A dilute Zr impurity in elemental tin (Sn) [I4_1/amd] was studied in ML-r2SCAN meta-GGA, where its heat of solution ΔH_sol from the pure element equals 0.24 eV.
Within ML-r²SCAN+rVV10 with HSE06 band edges, Cmcm CaSO4(010) on I4/mmm SnF4(001) is found to have a VBO (CaSO4 − SnF4) of 3.62 eV.
The (011) surface of MnNH·NH3 [P21/c] was studied in ML-r²SCAN+U, where its ionization energy equals 3.54 eV.
Within ML-r2SCAN meta-GGA, Y4ThAs5 [I4/m] is found to have a predicted bandgap of 0.00 eV.
Within ML-r²SCAN+rVV10 with HSE06 band edges, a tetragonal Pb2ZrTiO6 (110) [perovskite (100)]/hexagonal MoSe2 (0001) junction is found to have a VBO (Pb2ZrTiO6 − MoSe2) of -0.33 eV.
Within ML-r²SCAN with HSE06 band edges, Hf2Ga3 on H-terminated diamond(111) (remark: this method failed a lab check) is found to have a Schottky barrier to the conduction band of 4.83 eV.
Within ML-r2SCAN meta-GGA, Os3GdNaSi3 [P4/nmm] is found to have an incompressibility of 81 GPa.
Al2B3 [P-31m] was studied in ML-r2SCAN meta-GGA, where its predicted bandgap equals 0.00 eV.
bilayer YCl3 was studied in ML-r²SCAN+rVV10 (remark: this method failed a lab check), where its work of separation equals 0.149 J/m2.
non-crystalline Zr0.85Al0.15O0.96N0.64 was studied in ML-r²SCAN with HSE06's shift (remark: a learned potential made the glass; this method failed a lab check), where its predicted optical band gap (Tauc) equals 3.26 eV.
Within ML-r²SCAN+rVV10 with HSE06 band edges, single-layer SnSe contacted by Cu (111) (remark: this method failed a lab check) is found to have a Schottky barrier to the conduction band of 0.71 eV.
Ca (111)/wolframite-structured InTaO4 (−111) was studied in ML-r²SCAN+rVV10 with HSE06 band edges, where its Schottky barrier to the conduction band equals 1.11 eV.